{"formula": "Li2Pb3ThS6", "sg": "C2/m", "xc": "ML-r2SCAN shifted to the HSE06 gap", "onset of direct absorption at 10 per μm [eV]": 3.3}
{"formula": "Mn22H30N2O12", "sg": "#2", "xc": "ML-r2SCAN+rVV10 shifted to the HSE06 gap", "onset of direct absorption at 10 per μm [eV]": 2.5}
{"formula": "CsY3BeCdF14", "sg": "#9", "xc": "ML-r2SCAN shifted to the HSE06 gap + SOC", "onset of direct absorption at 10 per μm [eV]": 8.6}
{"formula": "AlMo4Se8", "sg": "#216", "xc": "ML-r2SCAN shifted to the HSE06 gap", "onset of direct absorption at 10 per μm [eV]": 1.6}
{"formula": "CsYClF3", "sg": "#121", "xc": "ML-r2SCAN shifted to the HSE06 gap", "onset of direct absorption at 10 per μm [eV]": 8.1}
{"formula": "ZnCd2CuO4", "sg": "#2", "xc": "ML-r2SCAN+U shifted to the HSE06 gap", "onset of direct absorption at 10 per μm [eV]": 2.7}
{"formula": "YPtSbO6", "sg": "#149", "xc": "ML-r2SCAN shifted to the HSE06 gap", "onset of direct absorption at 10 per μm [eV]": 4.6}
{"formula": "SrInGaO4", "sg": "#12", "xc": "ML-r2SCAN shifted to the HSE06 gap", "onset of direct absorption at 10 per μm [eV]": 4.8}